ML-DD-RSH-CAM predicts that Sn on In's site in In2TeO6 (P321) (remark: further charges may be stable) has a charge-state transition level (+/0) referenced to the VBM of 4.4 eV.
ML-HSE06 predicts that Sc on Ge's site in SiGe6 (P-4m2) (remark: further charges may be stable) has a charge-state transition level (+/0) referenced to the VBM of 0.0 eV.
ML-DD-RSH-CAM gives V_O in tetragonal NiO5Zn4 (I-4m2, #119) (remark: further charges may be stable) a charge-state transition level (+/0) referenced to the VBM of 2.4 eV.
ML-r2SCAN with HSE06 band edges gives Cl on O's site in TaVO5 (P21/c) (remark: further charges may be stable) a charge-state transition level (+/0) referenced to the VBM of 3.0 eV.